Learned estimates of DFT results:

Ba2CaO6Pd3 (space group P-3m1) by ML-hybrid DFT (HSE06) → optical dielectric constant 4.61
AgAs4GaSi2 (space group I-4) by ML-r2SCANh → optical dielectric constant 12.0